Estimates only: a machine-learned model predicted what each named method would give, and no value below is a calculation or measurement. Some random noise has been added.

For Si-I containing one chromium atom in an interstitial position attached to the dopant-decorated vacancy Al2V, the ML-HSE06 interstitial trapping energy (energy before capture minus energy after, neutral charge states throughout) is about 2.7 eV.
The segregation energy that ML-r2SCAN assigns to the Na_i defect at the buried interface of Lu3Si5 (AlB2 type with ordered vacancies)-covered Ge (001) (remark: an idealized interface) is -1.3 eV.
Using ML-r2SCAN, we find that the separation energy per unit area (after relaxation, impurity kept on the side that minimizes the energy) for an interface holding 6.5 atoms/nm² of boron between Ir (111) and VN (001) (remark: not checked against measurements) is 2.2 J m-2.
The entry for B-ended NbB2 (0001) coated with Au (001), with 6.0e14 atoms/cm² of boron at the boundary (remark: not checked against measurements) records the ML-r2SCAN work of separation (relaxed, with the impurity staying on whichever surface gives the lower energy) as 1.3 J m-2.
For the In (101)/TiSi-ended Ti5Si3 (10-11) interface with magnesium at a dose of 1.1e15 cm^-2 (remark: this method has passed no lab check, and failed one on pairs that react), the relaxed separation work expected from ML-r2SCAN+rVV10 is 1.8 J m-2.
The best-site segregation energy for a substitutional bismuth atom at the BaGe6/Si (110) interface (remark: an idealized interface), according to ML-r2SCAN, is -1.9 eV.
For an extra tungsten atom between lattice sites at the buried interface of a-Ta0.6Si0.4O2.3-covered Si (001) (remark: an idealized interface; a learned potential made the glass), the dopant segregation energy expected from ML-r2SCAN is -0.29 eV.
Question: For the complex formed by a Se substitutional on O and a Hf substitutional on Al in θ-alumina (C2/m), what is the binding energy E_b for neutral pair from neutral constituents (energy released on pairing) in ML-HSE06? Answer: -0.7 eV.
Estimated film-substrate work of separation (including relaxation, with the impurity remaining on the surface where it is more stable) for the Sn (100)/W-ended W2B (001) interface with chlorine at 1.25 monolayer coverage (remark: this method has passed no lab check, and failed one on pairs that react) (ML-r2SCAN+rVV10): 0.81 J m-2.
